These calculated values have been blurred a little, so none is exact

| Compound | Space group | Case | Functional | Remark | Result |
|---|---|---|---|---|---|
| θ-Al2O3 | - | Au in interstitial configuration, q = +1 | approximate HSE06 | - | long-range migration barrier (along [0 1 0]) 0.84 eV |
| Au | Fm-3m | vacancy-mediated Mo diffusion, fcc, on Au's site, paired with a vacancy of Au | approximate r2SCAN | - | energy barrier for diffusion (excluding formation) (in all three dimensions) 0.94 eV |
| ZrSiO4 | I41/amd | interstitial Ti diffusion, zircon-type, charge +4 | approximate HSE06 | In r2SCAN a form with the displaced host atom further from the guest, or the host further rearranged, lies up to 0.6 eV below the lowest compact form | diffusion barrier (along [0 0 1]) 0.75 eV |
| bixbyite In2O3 | - | Au_int^+1 | approximate r2SCAN | - | diffusion barrier (in all three dimensions) 0.64 eV |
| polar orthorhombic HfO2 | - | Si interstitial [+4] | approximate r2SCAN | - | kinetic barrier to long-range diffusion (along [0 0 1]) 2.13 eV |
| TaC | Fm-3m | He_i, rock-salt | approximate r2SCAN | - | hopping barrier for long-range diffusion (in all three dimensions) 0.6 eV |
| GaN | P63mc | Ti_i in charge state +2, wurtzite, unpaired electrons: 2 | approximate r2SCAN | If the spin changes on the way, to 0 unpaired electrons, the barrier in r2SCAN could be as low as 1.26 eV; If the spin changes on the way, to 0 unpaired electrons, the barrier in HSE06 could be as low as 1.52 eV | activation energy for migration (within the (0 0 1) plane) 2.28 eV |
| zinc-blende ZnTe | - | In_Zn with a neighbouring V_Zn in charge state -1 | approximate r2SCAN | - | migration barrier (in all three dimensions) 1.42 eV |
| MgO | Fm-3m | Fe migration by the interstitial mechanism, rock-salt, charge 0, unpaired electrons: 2 | approximate r2SCAN | - | migration enthalpy (in all three dimensions) 0.73 eV |
| YOF | R-3m | migration of interstitial C, rhombohedral, charge +4 | approximate r2SCAN | In r2SCAN a form with the displaced host atom further from the guest, or the host further rearranged, lies up to 0.2 eV below the lowest compact form; In r2SCAN the search met a form with two or more host atoms on other elements' sites, 1.8 eV under the path's top | activation energy for migration (within the (0 0 1) plane) 1.16 eV |
| Si | - | interstitially diffusing F carrying total charge +1, diamond-cubic | approximate r2SCAN | At the lowest form or the saddle a carrier is only weakly bound, and spreads over much of the supercell | activation energy for migration (in all three dimensions) 1.58 eV |
| LiTaO3 | - | N_O-V_O pair in charge state +1, rhombohedral | approximate r2SCAN | - | migration barrier (within the (0 0 1) plane) 2.26 eV |
| Y2O3 | - | vacancy-mediated Ge_Y (V_Y partner) in the -2 charge state, bixbyite | approximate HSE06 | - | hopping barrier for long-range diffusion (in all three dimensions) 2.72 eV |
| Pt | Fm-3m | interstitially diffusing C, fcc | approximate r2SCAN | - | energy barrier for diffusion (excluding formation) (in all three dimensions) 1.5 eV |
| BN | - | diffusing Co interstitials in the +1 charge state, hexagonal, unpaired electrons: 2 | approximate r2SCAN | - | migration barrier (within the (0 0 1) plane) 0.69 eV |
| fluorite CaF2 | - | mobile interstitial Cr in the +1 charge state, unpaired electrons: 5 | approximate HSE06 | r2SCAN's barrier changed by -0.31 eV from the smaller supercell to the larger, so it may not be converged in the cell's size | kinetic barrier to long-range diffusion (in all three dimensions) 1.4 eV |
| ZnS | - | O atom at an interstitial site [0], zinc-blende | approximate r2SCAN | - | kinetic barrier to long-range diffusion (in all three dimensions) 1.4 eV |
| Ga2O3 | C2/m | B atom at an interstitial site in the +3 charge state, β-phase | approximate HSE06 | - | hopping barrier for long-range diffusion (along [0 1 0]) 0.61 eV |
| Ti | P6_3/mmc | vanadium–vacancy pair moving on the titanium sublattice, hcp | approximate r²SCAN | The search reached its limit of time before it had tried every likely hop, so a lower path is likelier than usual | Em (3D) 0.34 eV |
| hafnon, HfSiO4 | - | +4 state of diffusing Zr interstitials | approximate HSE06 | - | diffusion barrier (along [0 0 1]) 1.4 eV |
| crystalline InGaZnO4, with Ga and Zn ordered in rows | - | +2 state of the Ge interstitial | approximate r2SCAN | - | migration barrier (along [0 1 0]) 1.46 eV |
| SiO2 | P3221 | 0 state of S_int, α-quartz | approximate r2SCAN | - | energy barrier for diffusion (excluding formation) (along [0 0 1]) 0.88 eV |
| rutile GeO2 | - | +3 state of In interstitial | approximate r2SCAN | In r2SCAN a form with the displaced host atom further from the guest, or the host further rearranged, lies up to 0.5 eV below the lowest compact form | migration barrier (along [0 0 1]) 0.24 eV |
| SiGe | F-43m | phosphorus migration by the interstitial mechanism, ordered zinc-blende, charge +1 | approximate r2SCAN | - | diffusion barrier (in all three dimensions) 0.3 eV |